Predictions of a model fitted to DFT for known or invented materials (not calculations).

ML-r2SCAN+rVV10 predicts that La7SiBi2N2 (I4/mmm) has a rms Fermi velocity of 3.64 ×10⁵ m/s. ML-DFT (r2SCAN) predicts that PtCuRh2Mg (P4/mmm) has a rms Fermi velocity of 4.22 ×10⁵ m/s. ML-DFT (r2SCAN) gives LaPt3Au2 (P6/mmm) a rms Fermi velocity of 5.45 ×10⁵ m/s. ML-DFT (r2SCAN) predicts that Zn7Ga2 (P-31m) has a rms Fermi velocity of 14.2 ×10⁵ m/s. ML-DFT (r2SCAN) predicts that Ba2AgZn3Ir4 (P-4m2) has a rms Fermi velocity of 3.48 ×10⁵ m/s. ML-DFT (r2SCAN) predicts that Pt3NiCa2Si4 (P-4m2) has a rms Fermi velocity of 5.81 ×10⁵ m/s. ML-DFT (r2SCAN) predicts that Ag4RhSc5 (P222) has a rms Fermi velocity of 4.36 ×10⁵ m/s. ML-DFT (r2SCAN) predicts that Mg5Ga3Ag2Ru5W5 (F-43m) has a rms Fermi velocity of 3.03 ×10⁵ m/s. ML-DFT (r2SCAN) predicts that AlV8Ti3 (R3m) has a rms Fermi velocity of 1.68 ×10⁵ m/s. ML-DFT (r2SCAN) gives Y2ScZn6 (P6/mmm) a rms Fermi velocity of 5.37 ×10⁵ m/s. ML-DFT (r2SCAN) predicts that PtTa3La2As4 (P-4m2) has a rms Fermi velocity of 3.76 ×10⁵ m/s. ML-DFT (r2SCAN) gives Pt10AgCu2In4Ca5 (P4/nmm) a rms Fermi velocity of 6.46 ×10⁵ m/s.